Q: What does ML-PBEsol give for the (20-21) facet of Ca3ZrZn2In8 [P63/mmc, No. 194]?
A: The work function is 3.77 eV.

Q: What does ML-r²SCAN give for non-crystalline Al33.5Hf5.4O61.1 (remark: a learned potential made the glass)?
A: The static relative permittivity is 10.0.